# Learned estimates of DFT results for materials that may not exist

the yttrium carbide Y2C (No. 194) was studied in ML-r2SCAN meta-GGA, where its permittivity at 633 nm (ε1) equals 6.9. Within ML-r2SCAN meta-GGA, the Y-Co-Sn-Bi compound Y3Co5Sn10Bi2 (No. 147) is found to have a permittivity at 633 nm (ε1) of 6.9. Within ML-r2SCAN meta-GGA, the Ba-In-Sn compound Ba3In9Sn2 (No. 71) is found to have a permittivity at 633 nm (ε1) of -7.1. the Y-Sn-In compound YSn2In (No. 51) was studied in ML-r2SCAN meta-GGA, where its permittivity at 633 nm (ε1) equals -13.8. MnPt2Cu (P4/mmm) was studied in ML-r2SCAN meta-GGA, where its permittivity at 633 nm (ε1) equals 0.2. Within ML-r²SCAN+rVV10, the lanthanum nitride La2N (No. 166) is found to have a permittivity at 633 nm (ε1) of -4.0. Within ML-r²SCAN+rVV10, the Ca-Sr-Al compound CaSr2Al (No. 63) is found to have a permittivity at 633 nm (ε1) of -6.9. the Mn-Co-Ir compound MnCo2Ir (No. 123) was studied in ML-r2SCAN meta-GGA, where its permittivity at 633 nm (ε1) equals -1.3.